Within ML-r2SCAN+rVV10 with HSE06 band edges, a film of Pm-3m NdHg(100) on C2/m MgV2O6(001) (remark: this method failed a lab check; 4f levels left out) is found to have a p-type barrier height of 3.61 eV.